C$_{12}$H$_{14}$N$_{2}$OS($\bar{1}$11) [P$\bar{1}$, No. 2], from the bulk band edges; ML-HSE; ionization potential (IP): 5.82 eV
Rb2BaPbSb2 [Pmc21], (110) surface, from the bulk band edges; ML-HSE; ionization potential (IP): 2.56 eV
Ba2SiTe2S2 [P41], (110) surface, from the bulk band edges; ML-HSE; ionization potential (IP): 5.00 eV
CsNbO(SeO$_{3}$)$_{2}$(100) [Cmcm, No. 63], from the bulk band edges; ML-HSE; ionization potential (IP): 6.30 eV
Ca$_{7}$Zr$_{3}$At$_{2}$N$_{8}$(100) [Pmmn, No. 59], from the bulk band edges; ML-r²SCAN; ionization potential (IP): 3.70 eV
TlBrO$_{4}$(100) [Pnma, No. 62], from the bulk band edges; ML-r²SCAN; ionization potential (IP): 7.63 eV
Cs4Zn2Ge4Se11O [Cm], (010) surface, from the bulk band edges; ML-r²SCAN; ionization potential (IP): 5.33 eV
Ca$_{2}$TiGeO$_{6}$(100) [P2$_{1}$/c, No. 14], from the bulk band edges; ML-HSE; ionization potential (IP): 7.92 eV
CaZr(NbO$_{4}$)$_{2}$(010) [P$\bar{1}$, No. 2], from the bulk band edges; ML-r²SCAN; ionization potential (IP): 7.49 eV
NaHfPO4 [Cmcm], (110) surface, from the bulk band edges; ML-r2SCAN+U; ionization potential (IP): 4.67 eV
SO$_{3}$(201) [P$\bar{4}$2$_{1}$m, No. 113], from the bulk band edges; ML-r²SCAN; ionization potential (IP): 9.58 eV
Th$_{2}$H$_{2}$TeS$_{2}$(0001) [R$\bar{3}$m, No. 166], from the bulk band edges; ML-r2SCAN+rVV10; ionization potential (IP): 6.27 eV
LuIn(BO$_{3}$)$_{2}$(0001) [R$\bar{3}$, No. 148], from the bulk band edges; ML-r²SCAN; ionization potential (IP): 6.50 eV
NaLiSb2F8 [P213], (201) surface, from the bulk band edges; ML-HSE; ionization potential (IP): 8.09 eV
Sr$_{2}$La$_{3}$Nb$_{3}$O$_{14}$(001) [C2, No. 5], from the bulk band edges; ML-HSE; ionization potential (IP): 6.19 eV
Ba$_{7}$MnTa$_{16}$O$_{48}$(10$\bar{1}$0) [P$\bar{3}$1m, No. 162], from the bulk band edges; ML-HSE; ionization potential (IP): 6.67 eV